These calculated values have been blurred a little, so none is exact

monoclinic HfO2, nearest-neighbour configuration of N at a site normally held by O and S occupying one O site; approximate HSE06 (remark: a level of N_O–S_O may be missing); binding energy associated with N_O(-1) + S_O(0) → N_O–S_O(-1): 0 eV